Estimates for ideal, clean interfaces

Compound; Functional; Remark; Work of separation (WoS) [J m-2]
Pm-3m Pd3Sn(100) on P4/nmm LaCuOS(001); estimated r²SCAN+rVV10; this method failed a lab check: work of separation; 2.52
P6/mmm AlB2(0001) with a P6_3/mmc Os(0001) overlayer; estimated r²SCAN+rVV10; -; 4.45
F-43m TiPtSn(100) with a Fm-3m TaN(100) overlayer; estimated r²SCAN+rVV10; this method failed a lab check: work of separation; 1.99
Pnma Pt3Ge2(100) with an Im-3m Fe(110) overlayer; estimated r²SCAN+rVV10; -; 3.75
P6_3/mmc Ti2AlC(0001) with a R-3m Ti5Al2C3(0001) overlayer; estimated r²SCAN+rVV10; -; 4.64
P-4m2 AlGaAs2(112) [zincblende (110)] on Fd-3m Si(100); estimated r²SCAN+rVV10; -; 1.65
P-6m2 NbN(10-12) with an I4/mcm CuAl2(101) overlayer; estimated r²SCAN+rVV10; -; 3.29
Fm-3m TbAs(100) with a Fm-3m ScSe(100) overlayer; estimated r²SCAN+rVV10; -; 0.78
F-43m CuCl(110) with a F-43m ZnS(110) overlayer; estimated r²SCAN+rVV10; -; 0.89
I4/mmm WSi2(101) on P4mm BaTiO3(100); estimated r²SCAN+rVV10; this method failed a lab check: work of separation; 1.81
I4/mmm Bi2O2Se(112) with a P6_3mc CdS(10-10) overlayer; estimated r²SCAN+rVV10; -; 0.6
P6_3/mmc Mg(10-10) with a Fd-3m LaRu2(100) overlayer; estimated r²SCAN+rVV10; -; 2.52